Estimates for ideal, clean interfaces

Compound & Theory & Remark & Result \\
\hline
PtAl (110)/KH (110) interface & estimated r2SCAN+rVV10 & this method failed a lab check: work of separation & work of separation per unit area 1.11 J m⁻² \\
B13C2 (0001)/hexagonal MoS2 (0001) interface & estimated r2SCAN+rVV10 & this method failed a lab check: work of separation & work of separation per unit area 1.25 J m⁻² \\
P6/mmm YGa2(10-11) on P-6m2 InSe(0001) & estimated r2SCAN+rVV10 & this method failed a lab check: work of separation & work of separation per unit area 0.51 J m⁻² \\
Ni3Se2 (01-12)/Zr3Te (101) interface & estimated r2SCAN+rVV10 & - & work of separation per unit area 3.04 J m⁻² \\
Cu (001) deposited on PtCoO2 (11−20) & estimated r2SCAN+rVV10 & this method has passed no lab check, and failed one on pairs that react & interface separation energy 2.34 J m⁻² \\
P6/mmm NdGa2(0001) on Pm-3m NdCd(110) & estimated r2SCAN+rVV10 & - & work of separation per unit area 2.22 J m⁻² \\
YAg (111)/YB2 (10-11) interface & estimated r2SCAN+rVV10 & - & work of separation per unit area 2.23 J m⁻² \\
LaZn (100)/NiB (110) interface & estimated r2SCAN+rVV10 & - & work of separation per unit area 3.3 J m⁻² \\
TaN (10-10) (P-6m2)/RbAu (100) interface & estimated r2SCAN+rVV10 & this method failed a lab check: work of separation & work of separation per unit area 0.65 J m⁻² \\
tetragonal YSi2 (103)/AuI (001) interface & estimated r2SCAN+rVV10 & this method failed a lab check: work of separation & work of separation per unit area 0.28 J m⁻² \\
FeNi3 (110)/Ni3Sn4 (20-1) interface & estimated r2SCAN+rVV10 & - & work of separation per unit area 3.25 J m⁻² \\
P-6m2 WN(10-10) on R-3m RbNdSe2(10-14) & estimated r2SCAN+rVV10 & this method failed a lab check: work of separation & work of separation per unit area 0.56 J m⁻² \\
TaIr3 (100)/Hf2Te (100) interface & estimated r2SCAN+rVV10 & - & work of separation per unit area 3.73 J m⁻² \\
Sb2Te (0001)/ScN (100) interface & estimated r2SCAN+rVV10 & this method failed a lab check: work of separation & work of separation per unit area 0.47 J m⁻² \\
Sc2O2S (0001)/GaSb (110) interface & estimated r2SCAN+rVV10 & - & work of separation per unit area 0.24 J m⁻² \\
P-4m2 HgCdTe2(112) [zincblende (110)] on I4/mmm Ca4As2O(001) & estimated r2SCAN+rVV10 & - & work of separation per unit area 0.46 J m⁻² \\